Machine-learning estimates for real and hypothetical materials (not calculations)

With ML-r2SCAN+rVV10 with HSE06 band edges, we obtain for Cmcm ZrSi2(021) on Pnma BaCu2Se2(001) (remark: this method failed a lab check) a barrier height ΦBn of 1.01 eV.

Calculations on TbCuPt6 [Fm-3m] with ML-r²SCAN yield a room-temperature resistivity of 20.1 μΩ·cm.

With ML-r²SCAN, we obtain for the (0001) face of Hf2Au2Zn15 [#166] a workfunction of 4.43 eV.

With ML-r2SCAN+rVV10, we obtain for amorphous In0.64Ge0.13Sn0.13Zn0.1O1.58 (remark: a learned potential made the glass) a Young's modulus of 106 GPa.